ML estimates.

[an ML model of a learned potential] amorphous Ge₄₀Si₉Ga₁₁S₂₄Se₁₆: volumetric mass density = 3.96 g/cm3
[ML-r²SCAN] AuZrAs [R-3]: intrinsic resistivity at 300 K = 66 μΩ-cm
[ML-r2SCAN and r2SCAN+rVV10] LiInBr4 [P212121]: static εr = 6.24
[ML-r2SCAN+rVV10] Ag₆V₅Na₉S₈O₁₂ [C2/m]: ΔHf = -1.64 eV/atom
[ML-r2SCAN and r2SCAN+rVV10] SnCaBa₂Se₄ [Cm]: static εr = 22.4
[ML-r²SCAN] Sn₆Cd₃Ti₂Sb₁₀ [R-3m], (0001) slab: surface formation energy = 0.30 J/m2
[ML-r2SCAN with HSE06 band edges] SnO₂ [Pbcn], Cr_Sn center, in the growth that favours it most (remark: further charges may be stable): midgap formation energy = 0.78 eV
[ML-r2SCAN+rVV10] Sc₂Ge₂O₇ [P2₁/c], (010) slab: ionization potential (IP) = 7.78 eV